Approximate values from a learned model for real and hypothetical materials:

intermetallic Mg₅Zn₂ (0 0 1) [C2/c, no. 15] by ML-DFT (r2SCAN) → surface energy γ 0.78 J/m^2
intermetallic FePt₄ (1 0 0) [I4/m, no. 87] by ML-DFT (r2SCAN) → surface energy γ 2.05 J/m^2
intermetallic V₆WMo₅ (1 0 0) [Immm, no. 71] by ML-r²SCAN+rVV10 → surface energy γ 3.26 J/m^2
zirconium lead boride (Zr₃PbB₅) [P-6m2, no. 187], (30-31) surface by ML-DFT (r2SCAN) → surface energy γ 1.96 J/m^2